We used a machine-learned model to estimate what the named method would give for every value below; these are not calculations or measurements. Some random noise has been added.

The short answer is that the surrogate r2SCAN interfacial segregation energy (energy at the preferred interface site, taking the semiconductor interior as zero) for an interface between ScB12 and Si(001) containing the C-on-Si substitution (remark: an idealized interface) is about -0.5 eV.
Within the surrogate r2SCAN approximation, the energy of segregation (dopant at the optimal interface site minus dopant in the semiconductor) for interstitial Cr at the Ge(001) face beneath a layer of amorphous Lu0.8Nb0.2O1.7 (remark: an idealized interface; a learned potential made the glass) takes the value about -1.3 eV.
Entry for a single Au interstitial at the interface of SiGe(110) with an overlayer of K (remark: an idealized interface): surrogate r2SCAN segregation energy (energy change on moving the dopant from inside the semiconductor to its most stable interface site) = -3.3 eV.
Within surrogate r2SCAN, the interface segregation energy (referenced to the dopant inside the semiconductor, negative if the best interface site attracts it) for Be occupying one Si site at the Si(110) face beneath a layer of Nb2Se3 (relaxed from COD 2107255) (remark: an idealized interface) comes to -2.0 eV.
Turning to an extra Li atom between lattice sites located at the Si(001)/BaGe6 boundary (remark: an idealized interface), the surrogate r2SCAN segregation energy (negative when the best interface site is more stable than a site inside the semiconductor) amounts to about -0.6 eV.
The segregation energy (negative when the best interface site is more stable than a site inside the semiconductor) obtained with surrogate r2SCAN for one Bi atom in place of a host Si atom located at the Si(110)/Ta boundary (remark: an idealized interface) is -1.0 eV.
Modelling B at an interstitial site at the plane of contact between HfRh3 (relaxed from COD 1537856) and Si(110) (remark: an idealized interface) with surrogate r2SCAN, one finds that the interface segregation energy (referenced to the dopant inside the semiconductor, negative if the best interface site attracts it) is -4.4 eV.
Property: interface segregation energy (lowest-energy interface site minus semiconductor bulk site); system: an interface between Ti3Cu4 and Si(110) containing one Sc atom in an interstitial position (remark: an idealized interface); surrogate r2SCAN value: about -2.86 eV.
With exchange and correlation described by surrogate r2SCAN, the segregation energy per atom (most stable interface position minus a position inside the semiconductor) for the Fe_i defect at the interface that SiGe(110) forms with RuO2 (rutile type) (remark: an idealized interface) is about -2.4 eV.
The surrogate r2SCAN best-site segregation energy (interface minus semiconductor interior) for In occupying one Si site placed at the Au-on-Si(110) interface (remark: an idealized interface) is about -1.9 eV.
